Mo2C(101) (ζ-Fe2N type) with a Tl(0001) overlayer
functional: ML-r²SCAN+rVV10
remark: this method failed a lab check
ideal work of separation: 1.90 J m-2

TiO2(001) (anatase structure) with an AgMg(110) overlayer
functional: ML-r²SCAN+rVV10
remark: this method failed a lab check
ideal work of separation: 1.40 J m-2

LaInO3(010) (orthorhombic perovskite type) with a TiN(001) overlayer
functional: ML-r²SCAN+rVV10
remark: this method failed a lab check
ideal work of separation: 2.34 J m-2

Pb(001) on GeO2(100) (rutile structure)
functional: ML-r²SCAN+rVV10
remark: this method failed a lab check
ideal work of separation: 0.43 J m-2

V2O5(001) (shcherbinaite type) with a Sn(100) overlayer
functional: ML-r²SCAN+rVV10
remark: this method failed a lab check
ideal work of separation: 0.69 J m-2

Ni(001) on BN(0001) (layered boron nitride structure)
functional: ML-r²SCAN+rVV10
remark: this method failed a lab check
ideal work of separation: 0.60 J m-2

Pd2Si(10−11) (Fe2P type) with a Pd(111) overlayer
functional: ML-r²SCAN+rVV10
remark: this method failed a lab check
ideal work of separation: 3.25 J m-2

LaInO3(100) (orthorhombic perovskite type) with a Fe(110) overlayer
functional: ML-r²SCAN+rVV10
remark: this method failed a lab check
ideal work of separation: 2.26 J m-2

Al-terminated V2AlC(0001) (211 MAX type) with a Pt(111) overlayer
functional: ML-r²SCAN+rVV10
remark: this method failed a lab check
ideal work of separation: 4.81 J m-2

N-terminated Ta2N(0001) (ε-Fe2N type) with a TiAl(101) overlayer
functional: ML-r²SCAN+rVV10
remark: this method failed a lab check
ideal work of separation: 4.03 J m-2

Ir(111) on MoB(110) (α-MoB structure)
functional: ML-r²SCAN+rVV10
remark: this method failed a lab check
ideal work of separation: 4.55 J m-2

BeAl2O4(100) (olivine type) with a Fe(110) overlayer
functional: ML-r²SCAN+rVV10
remark: this method failed a lab check
ideal work of separation: 1.96 J m-2

Y(0001) on PbWO4(101) (scheelite structure)
functional: ML-r²SCAN+rVV10
remark: this method failed a lab check
ideal work of separation: 2.36 J m-2

LaAlO3(10−10) (rhombohedral perovskite type) with a Hf(0001) overlayer
functional: ML-r²SCAN+rVV10
remark: this method failed a lab check
ideal work of separation: 1.96 J m-2

Ba(110) on ZnTiO3(0001) (ilmenite structure)
functional: ML-r²SCAN+rVV10
remark: this method failed a lab check
ideal work of separation: 2.00 J m-2

Pd(001) on HfSiO4(100) (zircon structure)
functional: ML-r²SCAN+rVV10
remark: this method failed a lab check
ideal work of separation: 1.08 J m-2